Machine-learning estimates, not calculations

Compound	Theory	Remark	Result
Y$_3$TaO$_7$(010) on t-HfO$_2$(001)	ML-r²SCAN+rVV10	-	work of interfacial separation 2.04 J/m^2
ZrIr$_3$(111) on LaMg(100)	ML-r²SCAN+rVV10	-	work of interfacial separation 3.25 J/m^2
P6/mmm BaAg5(0001) on P63/mmc K3P(10-10)	ML-r²SCAN+rVV10	this method failed a lab check: work of separation	work of interfacial separation 0.79 J/m^2
Fe(111) on Ir(111)	ML-r²SCAN+rVV10	-	work of interfacial separation 4.59 J/m^2
PdSb$_2$(110) on GdAlO$_3$(100)	ML-r²SCAN+rVV10	this method failed a lab check: work of separation	work of interfacial separation 0.87 J/m^2
In(101) on top of MoN-terminated MoN(11$\bar{2}$0) (δ-MoN structure)	ML-r²SCAN+rVV10	this method has passed no lab check, and failed one on pairs that react	work of separation (WoS) 2.03 J/m^2
Fm-3m Ni(110) on I4/mcm Fe2B(001)	ML-r²SCAN+rVV10	-	work of interfacial separation 4.56 J/m^2
TmTl(110) on hexagonal Co(0001)	ML-r²SCAN+rVV10	-	work of interfacial separation 3.02 J/m^2
TiAlN$_2$(001) [rock salt (100)] on SrSb$_2$O$_6$(10$\bar{1}$2)	ML-r²SCAN+rVV10	this method failed a lab check: work of separation	work of interfacial separation 2.12 J/m^2
cubic GaN(110) on Mg$_2$Ge(110)	ML-r²SCAN+rVV10	-	work of interfacial separation 2.19 J/m^2
Nb$_5$B$_6$(010) on Ta$_5$B$_6$(111)	ML-r²SCAN+rVV10	-	work of interfacial separation 5.42 J/m^2
ErSb(100) on PtCoO$_2$(11$\bar{2}$0)	ML-r²SCAN+rVV10	-	work of interfacial separation 2.39 J/m^2
Cu(001) on top of Ti$_2$N(110) (anti-rutile structure)	ML-r²SCAN+rVV10	this method has passed no lab check, and failed one on pairs that react	work of separation (WoS) 3.28 J/m^2
P6/mmm LaGa2(0001) on C2/m Pt3Si(11-1)	ML-r²SCAN+rVV10	-	work of interfacial separation 3.52 J/m^2
Ti$_2$N(110) on Tm(10$\bar{1}$0)	ML-r²SCAN+rVV10	-	work of interfacial separation 2.91 J/m^2
AlInN$_2$(100) [wurtzite (11-20)] on GdScO$_3$(001)	ML-r²SCAN+rVV10	-	work of interfacial separation 2.75 J/m^2